{"compound": "KMn(PO4)2(100) surface", "space_group": "Pmn21, #31", "method": "ML-r²SCAN", "surface energy [J m-2]": 0.57}